# Output of a DFT surrogate for materials that may not exist (not calculations)

Compound & Symmetry & Functional & ρ(300 K) [μΩ cm] \\
\hline
GeSb$_{6}$ & R$\bar{3}$m, No. 166 & ML-r2SCAN & 19.1 \\
Fe3Pt2 & C2 & ML-r2SCAN & 10.5 \\
ZrZn & Cmcm & ML-r2SCAN & 47 \\
PdZn & Pm$\bar{3}$m, No. 221 & ML-r2SCAN & 4.07 \\
La4Ga3 & R-3 & ML-r2SCAN & 302 \\
LaP2 & Pnma & ML-r2SCAN & 82 \\
ordered Hf$_{3}$Cu$_{6}$Si$_{4.5}$Ge$_{2.5}$ & C2/m, No. 12 & ML-r2SCAN & 29.9 \\
Sn$_{2}$Rh$_{2}$FeTi$_{2}$ & R3m, No. 160 & ML-PBEsol & 102 \\